Machine-learning estimates, not calculations

1. tetragonal NbGa₃(001)/cubic ZrMo₂(100): surrogate r2SCAN+rVV10 ideal work of separation (W_sep) 4.4 J/m2